Surrogate-model predictions

1. cuprite Cu2O, Sn substitutional on Cu paired with an Al substitutional on Cu: ML-predicted HSE (remark: shallow levels aren't counted) E(-1/0) - E_VBM 1.97 eV
2. monoclinic O2Zr (space group P21/c), Cu at an interstitial site paired with an In substitutional on Zr: ML-estimated HSE (remark: shallow levels aren't counted) E(+1/+2) - E_VBM 0.65 eV
3. Si-I, Na at an interstitial site paired with a Zn substitutional: ML-predicted HSE (remark: shallow levels aren't counted) E(-1/0) - E_VBM 0.26 eV
4. monoclinic HfO2, Cu at an interstitial site paired with a Ta substitutional on Hf: estimated HSE (remark: shallow levels aren't counted) E(+1/+2) - E_VBM 4.17 eV
5. GaInO4Zn (space group P2/m), Fe substitutional on Zn paired with a B substitutional on Zn, an ordered alloy: ML-HSE (remark: shallow levels aren't counted) E(+1/+2) - E_VBM 1.82 eV
6. 4H-CSi (space group P63mc), Cu at an interstitial site paired with a B substitutional on C: ML-predicted HSE (remark: shallow levels aren't counted) E(0/+1) - E_VBM 0.26 eV
7. α-quartz O2Si, Ca substitutional on Si paired with a B substitutional on Si: estimated HSE (remark: shallow levels aren't counted) E(-3/-2) - E_VBM 5.01 eV
8. hexagonal GaN, Br substitutional on N paired with a Br substitutional on N: ML-HSE (remark: shallow levels aren't counted) E(0/+2) - E_VBM 2.92 eV
9. tetragonal rutile O2Sn, Li at an interstitial site paired with an O-site vacancy: ML-predicted HSE (remark: shallow levels aren't counted) E(+1/+3) - E_VBM 1.97 eV
10. BN (space group F-43m), W substitutional on B paired with a C substitutional on N: surrogate HSE (remark: shallow levels aren't counted) E(0/+1) - E_VBM 3.57 eV
11. 2H-MoS2, Sc substitutional on Mo paired with a N substitutional on S: estimated HSE (remark: shallow levels aren't counted) E(-2/-1) - E_VBM 0.72 eV
12. monoclinic Ga2O3, Fe at an interstitial site paired with Co at an interstitial site: estimated HSE (remark: shallow levels aren't counted) E(+2/+3) - E_VBM 2.2 eV